Output of a DFT surrogate for known or invented materials (not first-principles results)

bilayer Ta2PtSe6 by ML-r2SCAN+rVV10 (remark: this method failed a lab check) → work of separation W_sep 0.343 J/m²
two-layer Cr3Te2 by ML-r2SCAN+rVV10 (remark: this method failed a lab check) → work of separation W_sep 0.386 J/m²
bilayer NiPS3 by ML-r2SCAN+rVV10 (remark: this method failed a lab check) → work of separation W_sep 0.276 J/m²
two-layer CrOCl by ML-r2SCAN+rVV10 (remark: this method failed a lab check) → work of separation W_sep 0.238 J/m²
two-layer LaSe by ML-r2SCAN+rVV10 (remark: this method failed a lab check) → work of separation W_sep 0.347 J/m²
bilayer Nb3I8 by ML-r2SCAN+rVV10 (remark: this method failed a lab check) → work of separation W_sep 0.246 J/m²
bilayer Ni2NbTe2 by ML-r2SCAN+rVV10 (remark: this method failed a lab check) → work of separation W_sep 0.376 J/m²
two-layer AlGeSe3 by ML-r2SCAN+rVV10 (remark: this method failed a lab check) → work of separation W_sep 0.249 J/m²